Estimates for ideal, clean interfaces

Ag(001)–CeO2(111) interface by ML-estimated r²SCAN+rVV10 (remark: this method failed a lab check: a work of adhesion's change between two substrates) → work of separation (WoS) 0.93 J m⁻²
cubic Ir2P(100) on a cubic ThSe(100) substrate by ML-estimated r²SCAN+rVV10 → work of interfacial separation 3.88 J m⁻²
I4/mcm Mo2B(001) on Cmc21 Bi2GeO5(100) by ML-estimated r²SCAN+rVV10 (remark: this method failed a lab check: work of separation) → work of interfacial separation 3.78 J m⁻²
rhombohedral Ga2O3(01-12) on an orthorhombic SrSi6N8(010) substrate by ML-estimated r²SCAN+rVV10 → work of interfacial separation 2.26 J m⁻²
tetragonal Ni3P(110) on a tetragonal Ba2ZnN2(101) substrate by ML-estimated r²SCAN+rVV10 (remark: this method failed a lab check: work of separation) → work of interfacial separation 0.8 J m⁻²
cubic PdSb2(111) on a rhombohedral Ba2PCl(01-12) substrate by ML-estimated r²SCAN+rVV10 (remark: this method failed a lab check: work of separation) → work of interfacial separation 1.17 J m⁻²
tetragonal TiAl(110) on a tetragonal Sr2Nb5O9(001) substrate by ML-estimated r²SCAN+rVV10 → work of interfacial separation 2.47 J m⁻²
Im-3m Cr(111) on P63/mmc SrCuAs(0001) by ML-estimated r²SCAN+rVV10 (remark: this method failed a lab check: work of separation) → work of interfacial separation 1.7 J m⁻²
cubic TiRu(111) on a cubic PtAl(111) substrate by ML-estimated r²SCAN+rVV10 → work of interfacial separation 4.17 J m⁻²
I4/mcm CoSn2(110) on R-3m PdCoO2(01-12) by ML-estimated r²SCAN+rVV10 → work of interfacial separation 1.76 J m⁻²
hexagonal ThNi2(0001) on a tetragonal Ti2N(111) substrate by ML-estimated r²SCAN+rVV10 → work of interfacial separation 4.27 J m⁻²
Pm-3m Pd3Sn(100) on P63mc MoN(10-10) by ML-estimated r²SCAN+rVV10 → work of interfacial separation 3.43 J m⁻²
orthorhombic Ag2SeO4(011) on a cubic Cu2O(110) substrate by ML-estimated r²SCAN+rVV10 → work of interfacial separation 1.49 J m⁻²
Pm-3n Mo3Ge(100) on Ama2 Sr2SnS4(100) by ML-estimated r²SCAN+rVV10 (remark: this method failed a lab check: work of separation) → work of interfacial separation 1.49 J m⁻²
orthorhombic IrGe(001) on a cubic ZrB12(100) substrate by ML-estimated r²SCAN+rVV10 → work of interfacial separation 3.09 J m⁻²
W(110) [Im-3m] on a tetragonal Nb4N5(100) substrate by ML-estimated r²SCAN+rVV10 → work of interfacial separation 3.18 J m⁻²